# Output of a DFT surrogate for possibly hypothetical materials

Calculations on amorphous SiO2/HfO2 with a mixed-oxide dipole layer (50% Ta, 50% Sm) with ML-DFT-r2SCAN (remark: a learned potential made the glass; this method failed a lab check; the HfO2 is largely crystalline) yield a threshold shift of -0.245 V.
Calculations on YGa0.25Sc0.75O3/NaNb0.75Sb0.25O3 on PbTiO3(001) with an ML model of a dielectric-dependent hybrid + SOC (remark: this method failed a lab check) yield a hole barrier from the first layer into the second of 0.13 eV.
With ML-r2SCAN with HSE06 band edges, we obtain for ScB12 on Si(111) (remark: this method failed a lab check) an electron barrier of 0.42 eV.
With ML-r2SCAN+rVV10, we obtain for TeH13C14S2N5 (P1) a mean electron mass of 5.2 m_e.
Calculations on Pt3Ru3Cu2Sc8 (Pmmm) with ML-DFT-r2SCAN yield a predicted band gap of 0.00 eV.
Calculations on a substitutional Be impurity at the Al site (Be_Al) in Al14Mg3O24 (Cm) with ML-DFT-HSE06 (remark: further charges may be stable) yield a transition level above valence band (0/-1) of 1.01 eV.
With ML-DFT-r2SCAN, we obtain for the (101) surface of AcYAlIrO6 (Imma) (from the bulk band edges) an ionization energy of 3.85 eV.
With ML-r2SCAN+rVV10, we obtain for Sr4GeTe5 (I4/mmm) a hole mass of 0.33 m_e.
With ML-DFT-r2SCAN, we obtain for the SnBaGePN5 (012) surface (P212121) an ionization energy of 4.25 eV.
With ML-DFT (LDA), we obtain for TmIn2Si4Mo3Pt4 (Pnma) a shear modulus of 79 GPa.
Calculations on ZrTc4Si2 (Cmmm) with ML-DFT-r2SCAN yield a bulk modulus of 220 GPa.
With ML-DFT-r2SCAN, we obtain for SnGa2ZnN4 (P-42m) a predicted band gap of 0.91 eV.